Compound  Method  Remark  Separation work [J/m^2]
bilayer NiCl  ML-r²SCAN+rVV10  this method failed a lab check  0.261